{"formula": "monoclinic BaBiO₃ (111)/wurtzite-stannite Cu₂HgSiS₄ (110) heterointerface", "xc": "ML-r2SCAN+rVV10 with HSE06 band edges", "valence-band offset (BaBiO₃ minus Cu₂HgSiS₄) [eV]": -0.01}
{"formula": "Ba₂RaCa₃Ge₃", "sg": "Fd-3m", "case": "at 300 K", "xc": "ML-r²SCAN", "isotope-pure lattice thermal conductivity (LTC) [W/mK]": 1.28}
{"formula": "MnFeB6", "sg": "P-6m2", "case": "(11-22) surface", "xc": "ML-r²SCAN", "surface formation energy [J m-2]": 2.47}
{"formula": "Au (111)/1L-PbI₂ contact", "xc": "ML-r2SCAN+rVV10", "work per unit area to rigidly separate the interface [J m-2]": 0.40}